Properties predicted by machine learning for materials that may not exist (not first-principles results).

[ML-r2SCAN+U] MnSr₂F₇ (P2₁): energy advantage of parallel spin alignment over the best alternative arrangement = -1 meV per magnetic atom